Learned estimates of DFT results for possibly hypothetical materials

ML-r2SCAN run on tetragonal La2NiCa intermetallic (space group P4/mmm) finished: lowest plasma frequency = 3.1 eV
ML-r2SCAN run on trigonal Al5Ga6Sn5W2 intermetallic (space group P3m1) finished: states at Fermi level = 0.27 per eV per atom
ML-r2SCAN run on tetragonal CaRu2Sn2 intermetallic (space group I4/mmm) finished: universal anisotropy index = 0.5
ML-r2SCAN run on rhombohedral Hf3Mn2P14Y3Zr7 (space group R-3m) finished: unscreened plasma energy of free electrons = 2.9 eV
ML-r2SCAN with HSE06 band edges run on monoclinic AsB4Ba4O20P3 (space group P2_1/c), Va_Ba defect, in the growth limit that most favours this defect (remark: further charges may be stable) finished: formation energy with Fermi level at valence band top (charge +1) = 3.4 eV
ML-r2SCAN run on orthorhombic chromium cobalt boride (CrCoB2) (space group Amm2) finished: resistivity times mean free path = 12 ×10⁻¹⁶ Ω m²
ML-r2SCAN run on hexagonal BaFeLaO6Si (space group P6_3mc) finished: highest longitudinal phonon frequency at gamma = 929 cm-1
ML-r2SCAN run on monoclinic Pt3MgCo3 intermetallic (space group C2/m) finished: states at Fermi level with spin-orbit coupling = 0.60 per eV per atom
ML-r2SCAN+rVV10 run on orthorhombic SeSiTe (space group Ima2) finished: electron mass (along c) = 0.7 m_e
ML-r2SCAN+rVV10 shifted to the HSE06 gap run on Ge4H16Cl6N2Sn (space group Pnnm) finished: onset of direct absorption at 1 per μm = 4.1 eV
ML-r2SCAN+U run on trigonal Ag2GeO3 (space group P-3m1) finished: reflectance (550 nm) = 19 %
ML-r2SCAN+rVV10 run on tetragonal silver indium selenide (AgIn5Se8) (space group P-42m) finished: mean phonon frequency = 130 cm-1
ML-r2SCAN run on Ru3As2 (space group P-4m2) finished: lead of parallel spins over the best other order = 0 meV per magnetic atom
ML-r2SCAN run on monoclinic Fe3Pd2Zn3 intermetallic (space group P2/m) finished: lead of parallel spins over the best other order = 5 meV per magnetic atom
ML-r2SCAN run on tetragonal CuGa4P (space group I4_1/amd) finished: mean interband ε2 from 800 to 2500 nm = 46
ML-r2SCAN run on orthorhombic CuZn2Ga intermetallic (space group Pmmn) finished: interband ε2 (0.75 eV) = 41